Mg3Be13Hg4Se9S11 [I-4], S on Hg's site | ML-DD-RSH-CAM (remark: further charges may be stable) | donor level (1+/0) above Ev: 0.9 eV
Ba3Ra2Ce8O22 [P6_3/m, No. 176], V_{O} | ML-r2SCAN with HSE06 band edges (remark: further charges may be stable) | donor level (1+/0) above Ev: 2.4 eV
Nb4Ir5Sb5 [I4mm, No. 107], Nb_{Ir} | ML-HSE06 hybrid DFT (remark: further charges may be stable) | donor level (1+/0) above Ev: 0.6 eV
ordered PbTe0.5Se0.5 [I4_1/amd, No. 141], V_{Pb} | ML-r2SCAN with HSE06 band edges (remark: further charges may be stable) | donor level (1+/0) above Ev: 0.0 eV